| Crystal | Functional | Remark | Change in threshold voltage [V] |
|---|---|---|---|
| amorphous SiO₂/HfO₂ gate stack with 50% Ba–50% Ho oxide dipole layer | ML-r²SCAN | a learned potential made the glass; this method failed a lab check; the HfO2 is largely crystalline | -0.921 |
| amorphous SiO₂/HfO₂ gate stack with 50% Ca–50% V oxide dipole layer | ML-r²SCAN | a learned potential made the glass; this method failed a lab check; the HfO2 is largely crystalline | -0.462 |
| amorphous SiO2/HfO2 with an oxide layer of 50% Nd and 50% Ta | ML-r²SCAN | a learned potential made the glass; this method failed a lab check; the HfO2 is largely crystalline | -0.300 |
| amorphous SiO₂/HfO₂ gate stack with 50% Mo–50% Ta oxide dipole layer | ML-r²SCAN | a learned potential made the glass; this method failed a lab check; the HfO2 is largely crystalline | -0.286 |